Predictions of a model fitted to DFT:

[ML-r2SCAN] Nb₃MoPdHg₃C₂ (#164): bulk modulus = 153 GPa
[ML-r²SCAN+rVV10] Ca₈HgPdCl₁₆ (#15): hole mass = 6.7 m_e
[ML-r²SCAN+rVV10] lithium nitrate (#61), (001) surface plane: surface energy = 0.26 J/m²
[ML-r2SCAN] Hf (P63/mmc), dilute Sc solute: heat of solution from its element = 0.02 eV
[ML-r²SCAN+rVV10 with HSE06 band edges] rhombohedral titanium(III) oxide (011̄2)/rhombohedral barium titanate (112̄0) Schottky contact (remark: this method failed a lab check): electron barrier = 0.18 eV
[ML-RPBE] Pt₂RuAl (#139), (105) surface plane: adsorption energy of CO by RPBE = -1.71 eV
[ML-HSE06] Sr2InO4 (P21/c), (010) surface, from the bulk band edges: ionization potential = 5.14 eV
[ML-HSE06] Y₄Hf₃O₁₂ (#220): estimated band gap = 5.73 eV
[ML-r²SCAN+rVV10 with HSE06 band edges] Sr-terminated orthorhombic perovskite-structured strontium hafnate (101) with a rhodium(001) overlayer: electron barrier = 2.73 eV
[ML-r²SCAN+rVV10] Si-terminated FeSi-structured cobalt monosilicide (111) with a lead(001) overlayer (remark: this method failed a lab check): work of separation = 1.62 J/m²
[ML-HSE06 + SOC] interface of gallium antimonide with In₀.₆₈₇₅Al₀.₃₁₂₅As₀.₇₅Sb₀.₂₅, strained to InAs (110) (remark: this method failed a lab check): electron barrier from the first layer into the second = -0.54 eV
[ML-r2SCAN] Zn in Ru at 600 K: free energy of segregation to grain boundaries = -0.47 eV
[ML-r²SCAN+U] Sr₃MoO₆ (#148), for T = 300 K: isotopically pure lattice thermal conductivity = 5.4 W/(m K)
[ML-r²SCAN+rVV10] Zn-Ge-In-O glass (cation ratio Zn:Ge:In = 71:24:5) (remark: a learned potential made the glass): formation energy = -1.64 eV/atom
[ML-r²SCAN+rVV10 with HSE06 band edges] cubic barium fluoride (110) deposited on orthorhombic RbO(011), lattice match 2: valence offset (film less substrate) = -5.07 eV
[ML-r2SCAN] face-centered cubic gold, dilute-limit Sc incorporation: heat of solution from its element = -2.52 eV
[ML-HSE06] ErCuS₂ (#62), Ag atom occupying an Er lattice site (remark: further charges may be stable; 4f levels left out): transition level above valence band (+1/0) = 0.01 eV
[ML-r2SCAN] non-crystalline molybdenum-aluminum-tungsten-boron (64 at.% Mo, 11 at.% Al, 8 at.% W and 17 at.% B) (remark: a learned potential made the glass; the modulus is about 15% above a fully relaxed glass's): Young's modulus = 204 GPa
[ML-r²SCAN with HSE06 band edges] Pt₇Cu contact on AlGaAs₂(001) (remark: this method failed a lab check): electron barrier = 0.98 eV
[ML-r²SCAN+rVV10 with HSE06 band edges] rock-salt gadolinium antimonide (100)/hexagonal manganese telluride (101̄0) Schottky contact (remark: this method failed a lab check; 4f levels left out): electron barrier = 0.45 eV
[ML-r2SCAN] Al₄₀.₅Lu₅O₂₇.₃N₂₇.₃ glass (remark: a learned potential made the glass): static dielectric constant = 10.5
[ML-r²SCAN with HSE06's shift] ITO glass (Sn:In = 83:17) (remark: a learned potential made the glass; this method failed a lab check): estimated Tauc gap = 2.14 eV
[ML-r²SCAN+rVV10] NH₄In₄IBr₄ (#2): hole mass = 1.35 m_e
[ML-r2SCAN] Cs₄Pa₃UO₁₂ (#229), for T = 300 K: isotopically pure lattice thermal conductivity = 4.9 W/(m K)
[ML-r2SCAN] Ce2Pt6Al (P-3m1): bulk modulus = 160 GPa
[ML-r2SCAN] K2CdGeS4 (C2221): mean lattice thermal conductivity with one isotope of each element at 300 K by the Boltzmann equation in r2SCAN = 0.71 W/(m K)
[ML-r2SCAN] a-SiO₂/(Ag,Sm)Ox/a-HfO₂ (Ag:Sm = 50:50 in the interlayer) (remark: a learned potential made the glass; this method failed a lab check; the HfO2 is largely crystalline): threshold shift = -0.842 V
[ML-PBEsol+U] Ca2YMoO6 (C2/m): electronic permittivity = 4.89
[ML-r2SCAN] LaRhGa (#129): shear modulus = 26.1 GPa
[ML-r²SCAN with hybrid band edges] amorphous Dy₀.₆La₀.₄O₁.₅/4H-SiC interface (remark: a learned potential made the glass; this method failed a lab check; 4f levels left out): electron barrier = -0.10 eV
[ML-r2SCAN] CrCoSn₈Ir₆ (#229): estimated band gap = 0.00 eV
[ML-r2SCAN] V₅GaPu₂ (#69), (011) surface plane: work function = 3.35 eV